Values estimated by a neural network

* H2TaNbO6 (space group R3, No. 146): ML-r2SCAN electron mass (in the ab plane) 2.05 m_e
* NaCa3IrO6 (space group R-3c): ML-r2SCAN electron mass (in the ab plane) 7.1 m_e
* ZnCd4Se5 (space group R3m): ML-r2SCAN+rVV10 electron mass (in the ab plane) 0.106 m_e
* Sr2PbS4 (space group I4/mmm, No. 139): ML-r2SCAN electron mass (in the ab plane) 0.242 m_e
* Rb3PrP2 (space group P-3m1, No. 164): ML-r2SCAN electron mass (in the ab plane) 0.47 m_e
* Y2ZrN2Te2 (space group I4/mmm): ML-r2SCAN electron mass (in the ab plane) 0.37 m_e
* RbLi2NbO4 (space group I-42m, No. 121): ML-r2SCAN electron mass (in the ab plane) 1.10 m_e
* CaLaPO (space group R3m, No. 160): ML-r2SCAN+rVV10 electron mass (in the ab plane) 0.54 m_e